Surrogate-model predictions

| compound | space group | system | method | remark | result |
|---|---|---|---|---|---|
| wurtzite GaN | - | Ag on the Ga sublattice and Hf on the Ga sublattice on neighbouring sites | ML-predicted HSE06 | - | fixed-charge binding energy for Ag_Ga(-2) + Hf_Ga(+1) → Ag_Ga–Hf_Ga(-1) 1.07 eV |
| 3C-SiC | F-43m | Be on Si's site next to Pd on C's site | surrogate HSE06 | shallow levels aren't counted | +3/+2 transition level relative to the CBM (downward) 2.2 eV |
| monoclinic HfO2 | P21/c | O vacancy beside substitutional Be on the Hf sublattice | estimated HSE06 | shallow levels aren't counted | transition level above valence band (0/-1) 4.64 eV |
| bulk hexagonal BN | - | Cd at a site normally held by B next to Zr occupying one B site | ML-HSE06 | - | binding energy with pair and constituents neutral 3.48 eV |
| litharge-type SnO | - | Ga on Sn's site next to P on Sn's site | estimated HSE06 | - | E_B (neutral) 0.76 eV |
| Hf0.5Zr0.5O2 in hafnia's polar orthorhombic form, with Hf and Zr in alternate (001) planes | - | Mg_Hf-Te_O pair | estimated HSE06 | shallow levels aren't counted | transition level below conduction band (0/-2) 3 eV |
| silicon | - | Ag replacing a Si atom next to a Mn atom at an interstitial site | ML-HSE06 | - | binding energy (positive if they attract) (between neutral defects) 2.03 eV |
| α-quartz GeO2 | - | complex of N at an interstitial site and one H atom in an interstitial position at nearest-neighbour separation | estimated HSE06 | shallow levels aren't counted | +2/+1 level relative to the VBM 1.44 eV |
| ZrO2 | - | S in interstitial configuration with charge 0, monoclinic | estimated r2SCAN | - | kinetic barrier to long-range diffusion 1.76 eV |
| wurtzite ZnO | - | complex of lutetium substituting for zinc and a copper interstitial | ML-predicted HSE06 | - | binding energy (positive if they attract) (Lu_Zn(+1) + Cu_i(+2) → Lu_Zn–Cu_i(+3)) -0.99 eV |
| InGaZnO4 | P2/m | complex of Sn occupying one In site and one Fe atom in place of a host In atom at nearest-neighbour separation, an ordered alloy | estimated HSE06 | shallow levels aren't counted | ε(+2/+1) above the valence band maximum 0.03 eV |
| bixbyite In2O3 | Ia-3 | 1NN complex of N at an interstitial site with the Si-on-In substitution | ML-predicted HSE06 | shallow levels aren't counted | +1/0 level relative to the VBM 1.89 eV |
| sphalerite-type CdTe | - | complex of silver substituting for cadmium and a Ti_Cd substitution | ML-predicted HSE06 | shallow levels aren't counted | transition level above valence band (+1/0) 1.08 eV |
| monoclinic Ga2O3 | - | Ga interstitial and a single Re atom replacing Ga side by side | ML-predicted HSE06 | - | binding energy, neutral complex from neutral partners 1.11 eV |
| α-quartz SiO2 | - | Ga on Si's site next to Y on Si's site | estimated HSE06 | shallow levels aren't counted | E(0/-1) − E_VBM 1.96 eV |
| wurtzite AlN | P63mc | single As atom replacing N and substitutional Se on the N site on neighbouring sites | surrogate HSE06 | - | neutral binding energy 0.18 eV |